Approximate values from a learned model for known or invented materials (not calculations).

rhombohedral lithium zinc phosphide LiZn4P3 (R-3m)
functional: ML-r2SCAN meta-GGA
sound velocity vT (shear mode): 3.01 km s⁻¹

orthorhombic scandium iridium boride Sc2IrB (Amm2)
functional: ML-r2SCAN meta-GGA
sound velocity vT (shear mode): 2.46 km s⁻¹

tetragonal La-Ti-Bi compound La5Ti2Bi (I4/mcm)
functional: ML-r2SCAN meta-GGA
sound velocity vT (shear mode): 1.68 km s⁻¹

tetragonal La-Sn compound La2Sn (I4/mmm)
functional: ML-r2SCAN meta-GGA
sound velocity vT (shear mode): 1.94 km s⁻¹

Y3Na3GeTe8 (R-3m)
functional: ML-r2SCAN meta-GGA
sound velocity vT (shear mode): 1.78 km s⁻¹

monoclinic Mo-Pt compound Mo5Pt (C2/m)
functional: ML-r2SCAN meta-GGA
sound velocity vT (shear mode): 3.14 km s⁻¹

La3Al26Zn15Fe8 (Pmm2)
functional: ML-r2SCAN meta-GGA
sound velocity vT (shear mode): 3.60 km s⁻¹

tetragonal Mn5Nb4CuSe4O24 (P4/mnc)
functional: ML-r2SCAN+U
sound velocity vT (shear mode): 3.17 km s⁻¹

Y12Co6Ag (Im-3)
functional: ML-r2SCAN meta-GGA
sound velocity vT (shear mode): 2.08 km s⁻¹

monoclinic zirconium cobalt copper arsenide Zr4CoCuAs2 (Pm)
functional: ML-r2SCAN meta-GGA
sound velocity vT (shear mode): 3.31 km s⁻¹

cubic niobium nickel nitride Nb3Ni3N (Fd-3m)
functional: ML-r2SCAN meta-GGA
sound velocity vT (shear mode): 3.63 km s⁻¹

orthorhombic NaBaP3O9 (P212121)
functional: ML-r2SCAN meta-GGA
sound velocity vT (shear mode): 2.68 km s⁻¹